Machine-learning estimates for real and hypothetical materials (not calculations)

AlInP2(100) (P-4m2) [zincblende (110)]/AgInSe2(110) (I-42d) was studied in ML-r²SCAN+rVV10 with HSE06 band edges, where its VBO (film relative to the substrate) equals 0.00 eV.

Within ML-r²SCAN+rVV10 with HSE06 band edges, Bi2O2Te(112) (I4/mmm)/Al4C3(0001) (R-3m) is found to have a VBO (film relative to the substrate) of 0.26 eV.

InP(110) (F-43m)/SrMg2Bi2(0001) (P-3m1) was studied in ML-r²SCAN+rVV10 with HSE06 band edges, where its VBO (film relative to the substrate) equals -1.11 eV.

Within ML-r²SCAN+rVV10 with HSE06 band edges, BN(110) (F-43m)/Ag5SbS4(010) (Cmc2_1) is found to have a VBO (film relative to the substrate) of -1.61 eV.

Within ML-r²SCAN+rVV10 with HSE06 band edges, Rb2O(110) (Fm-3m)/AgGaS2(110) (I-42d) is found to have a VBO (film relative to the substrate) of 0.94 eV.

Within ML-r²SCAN+rVV10 with HSE06 band edges, P63/mmc BaAgSb(0001) on P-3m1 BaMg2Sb2(10-11) is found to have a VBO (film relative to the substrate) of 1.06 eV.

La2O2S(01-11) (P-3m1)/LaAlO3(110) (Pm-3m) was studied in ML-r²SCAN+rVV10 with HSE06 band edges, where its VBO (film relative to the substrate) equals 1.12 eV.

Within ML-r²SCAN+rVV10 with HSE06 band edges, KMgF3(100) (Pm-3m)/Ca2PI(10-14) (R-3m) is found to have a VBO (film relative to the substrate) of -5.89 eV.